Estimates for ideal, clean interfaces

N-ended TaN(101̄2) (tungsten carbide structure)/Al(111) interface | ML-r2SCAN+rVV10 (remark: this method has passed no lab check, and failed one on pairs that react) | interfacial work of separation: 2.5 J m⁻²
CrB-type NiB(111)/tetragonal CuBSe₂(101) | ML-r2SCAN+rVV10 (remark: this method failed a lab check: work of separation) | interfacial work of separation: 1.3 J m⁻²
P21/c PrCuS2(001) on Cmcm CaPtO3(010) | ML-r2SCAN+rVV10 | interfacial work of separation: 2.5 J m⁻²
B3 AlSb(100)/cubic NaF(100) | ML-r2SCAN+rVV10 | interfacial work of separation: 0.5 J m⁻²
P-6m2 WC(10-11) on Pmmn Ag3Sn(100) | ML-r2SCAN+rVV10 | interfacial work of separation: 2.8 J m⁻²
tetragonal YB₄(100)/hexagonal YSi₂(112̄0) | ML-r2SCAN+rVV10 | interfacial work of separation: 2.9 J m⁻²
Pnma PtSi(011) on I4/mmm Mn3Ga(001) | ML-r2SCAN+rVV10 | interfacial work of separation: 3 J m⁻²
hexagonal TaS₂(0001)/orthorhombic SrGa₂Te₄(110) | ML-r2SCAN+rVV10 (remark: this method failed a lab check: work of separation) | interfacial work of separation: 0.4 J m⁻²
tetragonal NbAs(101)/cubic RbCl(100) | ML-r2SCAN+rVV10 (remark: this method failed a lab check: work of separation) | interfacial work of separation: 0.4 J m⁻²
LaPO₄(001) (monazite structure)/Ca(001) interface | ML-r2SCAN+rVV10 (remark: this method failed a lab check: a work of adhesion's change between two substrates) | interfacial work of separation: 1 J m⁻²
cubic LuMg(110)/monoclinic ScTaO₄(110) | ML-r2SCAN+rVV10 (remark: this method failed a lab check: work of separation) | interfacial work of separation: 2 J m⁻²
tetragonal BaAl₂Te₄(100)/cubic FeSi(100) | ML-r2SCAN+rVV10 | interfacial work of separation: 0.8 J m⁻²
I4/mmm TaNi2(110) on Pnma Sb2S3(100) | ML-r2SCAN+rVV10 (remark: this method failed a lab check: work of separation) | interfacial work of separation: 2.3 J m⁻²
body-centered cubic W(100)/hexagonal YB₂(101̄1) | ML-r2SCAN+rVV10 | interfacial work of separation: 4.1 J m⁻²
fcc Cu(110)/cubic PbF₂(110) | ML-r2SCAN+rVV10 (remark: this method failed a lab check: work of separation) | interfacial work of separation: 0.7 J m⁻²
cubic YB₆(110)/trigonal ZrTe₂(0001) | ML-r2SCAN+rVV10 | interfacial work of separation: 0.8 J m⁻²